Surrogate-model predictions for known or invented materials (not simulated directly)

Compound & Space group & System & Method & Lattice thermal conductivity κ$_L$ [W m⁻¹ K⁻¹] \\
\hline
rhombohedral barium indium chromium oxide Ba$_3$InCrO$_6$ & R-3c, No. 167 & evaluated at temperature T = 300 K & ML-r²SCAN+U & 5 \\
orthorhombic thulium zinc sulfide Tm$_2$ZnS$_4$ & Pmna, No. 53 & evaluated at temperature T = 300 K & ML-r²SCAN+rVV10 & 5 \\
monoclinic copper molybdenum oxide Cu$_2$MoO$_5$ & C2/m, No. 12 & evaluated at temperature T = 300 K & ML-r²SCAN & 1.6 \\
monoclinic copper titanium selenide Cu$_2$TiSe$_3$ & Cc, No. 9 & evaluated at temperature T = 300 K & ML-r²SCAN+rVV10 & 2.4 \\